A fitted model's guesses for possibly hypothetical materials (not calculations).

When CdRbAs (F-43m, No. 216) is calculated with ML-r²SCAN, the hole effective mass is 0.5 m₀.
We ran ML-r2SCAN+rVV10 on TaS2(0001) grown on KDyS2(0001) (remark: this method failed a lab check) and found that its ideal work of separation is 0.5 J/m².
When V2Ca2Te2O11 (P21/m, No. 11) is calculated with ML-r²SCAN, the static ε_r is 14.
We ran ML-r2SCAN+rVV10 on P-31c Ti3O(0001) on R-3m HgIn(01-12) (remark: this method failed a lab check) and found that its ideal work of separation is 2.9 J/m².
When the junction between In0.125Al0.875As and CdS, coherently strained to (001)-oriented InP is calculated with ML-HSE06 + SOC (remark: this method failed a lab check), the CBO (CdS relative to In0.125Al0.875As) is -0.8 eV.
We ran ML-r²SCAN on Mn6Hf2NdSrN10 (Cmm2, No. 35) and found that its K_0 is 144 GPa.
We ran ML-r2SCAN+rVV10 with HSE06 band edges on Mg2PN3(100)/InGaSb2(112) [zincblende (110)] and found that its VBO (Mg2PN3 relative to InGaSb2) is -1.1 eV.
We ran ML-r2SCAN+rVV10 on CuAl2(110) grown on 4H SiC(10-10) (remark: this method failed a lab check) and found that its ideal work of separation is 3.0 J/m².
We ran ML-r²SCAN on Ag3Co(NH3)2(CN)6 (C2/c, No. 15) and found that its E_f is 0.1 eV/atom.
We ran ML-r²SCAN on Ta2Ca2O7 (Fd-3m, No. 227) and found that its high-frequency dielectric constant is 4.5.
When amorphous Sb16Ge9Si6S69 is calculated with ML-r2SCAN+D3 (remark: a learned potential made the glass), the predicted band gap excluding tail states is 2.1 eV.
We ran ML-r²SCAN on a (1 0 0)-oriented Mg2SiTe4 surface (I-4, No. 82) and found that its specific surface energy is 0.4 J/m².